Surrogate-model predictions

Compound & Space group & System & Method & Remark & Result \\
\hline
wurtzite AlN & P63mc & nearest-neighbour configuration of one Fe atom in place of a host Al atom and a vacant Al site & ML-estimated HSE06 & shallow levels aren't counted & position of the +1/0 level above the VBM 0.93 eV \\
Ge & - & Br on interstitial sites, q = -1, diamond-cubic & surrogate HSE06 & - & migration barrier 1.09 eV \\
bixbyite In2O3 & Ia-3 & F_O-Cl_i complex & ML-estimated HSE06 & - & binding energy (positive if they attract) (F_O(+1) + Cl_i(+1) → F_O–Cl_i(+2)) -0.25 eV \\
C & Fd-3m & interstitial Cd carrying total charge +1, diamond-cubic & ML-predicted r2SCAN & - & activation energy for migration 2.14 eV \\
4H-SiC & P63mc & nearest-neighbour pair of C at an interstitial site and an extra Co atom between lattice sites & ML-HSE06 & shallow levels aren't counted & ε(+2/+1) referenced to the valence band edge 0.67 eV \\
wurtzite BeO & - & nearest-neighbor pair of a zirconium atom occupying a beryllium site and lithium substituting for beryllium & estimated HSE06 & - & binding energy of the pair in charge state -1 0.41 eV \\
ZrSiO4 & I41/amd & Ta at a site normally held by Zr next to the Ni_Si substitutional defect & ML-predicted HSE06 & - & binding energy (positive if they attract) (Ni_Si(-2) + Ta_Zr(+1) → Ni_Si–Ta_Zr(-1)) 1.08 eV \\
ZnO & - & diffusing Zr interstitials, q = +2, wurtzite & estimated HSE06 & - & kinetic barrier to long-range diffusion 1.32 eV \\
silicon & - & V_Si-Fe_i pair & ML-predicted HSE06 & - & binding energy of the pair in charge state 0 2.1 eV \\
ceria (CeO2) & - & La at a site normally held by Ce immediately neighbouring Al substituting for Ce & surrogate HSE06 & shallow levels aren't counted & ε(0/-2) above the valence band maximum 1.25 eV \\
monoclinic HfO2 & P21/c & Hf monovacancy next to Mn on the Hf sublattice & surrogate HSE06 & - & binding energy in the neutral charge state 0.64 eV \\
β-Ga2O3 & C2/m & P_Ga-V_Ga complex & estimated HSE06 & - & binding energy for E_F pinned at mid-gap 2.56 eV \\